# Neural-network predictions for possibly hypothetical materials

Compound	Theory	Remark	Ideal work of separation (W_sep) [J m-2]
Si-terminated CoSi(111) (FeSi type) with a Pt3Sn(111) overlayer	ML-r²SCAN+rVV10	this method failed a lab check	3.2